Calculated results with some random noise added

With approximate DFT-HSE06, we obtain for the Mg-Y pair (MgHf–YZr) in monoclinic ordered Hf$_{0.5}$Zr$_{0.5}$O$_2$ (No. 7) (an ordered alloy) (remark: the host may rearrange around Mg_Hf–Y_Zr(+1); the host may rearrange around Mg_Hf–Y_Zr(0)) a transition level above valence band (+1/0) of 0.91 eV.
With approximate DFT-HSE06, we obtain for the Sc-Sc pair (ScHf–ScHf) in monoclinic hafnium dioxide a transition level above valence band (0/-2) of 0.55 eV.